Machine-learning estimates, not calculations

At the ML-HSE06 level, substitutional P on the O site next to a single Zn atom replacing Si in α-quartz SiO2 (remark: shallow levels aren't counted) shows a ε(-1/-2) above the valence band maximum of 5.47 eV.
At the surrogate HSE06 level, Na at a Hf site paired with an extra, interstitial Fe atom in polar orthorhombic HfO2 (remark: shallow levels aren't counted) shows a thermodynamic -3/-5 level above the valence band of 5.87 eV.